Formula, Space group, System, Theory, DFT-RPBE OH adsorption energy [eV]
BiCuIrO5, "Cc, No. 9", (201) facet, ML-RPBE, 0.44